Calculated results with some random noise added

compound  space group  system  functional  remark  result
wurtzite ZnO  -  F diffusing interstitially, singly negative  approximate r2SCAN meta-GGA  -  migration barrier (within the (0 0 1) plane) 0.87 eV
3C-SiC  -  Br diffusing interstitially, singly negative  approximate r2SCAN meta-GGA  The final single points moved r2SCAN's barrier by -0.14 eV, so it depends on the k-points, or on which electronic state a run finds  migration barrier (in all three dimensions) 1.01 eV
La2O3  P-3m1  Mn migration by the interstitial mechanism, hexagonal, charge +2, unpaired electrons: 5  approximate r2SCAN meta-GGA  The lowest form's or the saddle's largest moves, in the smaller cell and then in HSE06, add up to over 0.8 Å, so HSE06's value is less sure  migration barrier (within the (0 0 1) plane) 0.37 eV
diamond-cubic C  -  Be diffusing interstitially, doubly positive  approximate r2SCAN meta-GGA  -  migration barrier (in all three dimensions) 1.37 eV
Al  Fm-3m  Zn migration by the vacancy mechanism, fcc, on Al's site, paired with a vacancy of Al  approximate r2SCAN meta-GGA  -  migration barrier (in all three dimensions) 0.97 eV
zinc-blende BAs  -  V(B)-mediated Ge(B) diffusion, doubly negative  approximate r2SCAN meta-GGA  -  migration barrier (in all three dimensions) 4.01 eV
SnO  P4/nmm  In migration by the interstitial mechanism, tetragonal, charge +1  approximate r2SCAN meta-GGA  -  migration barrier (within the (0 0 1) plane) 0.88 eV
ordered zinc-blende SiGe  -  O diffusing interstitially, net charge 0  approximate r2SCAN meta-GGA  The final single points moved r2SCAN's barrier by -0.16 eV, so it depends on the k-points, or on which electronic state a run finds  migration barrier (in all three dimensions) 2.09 eV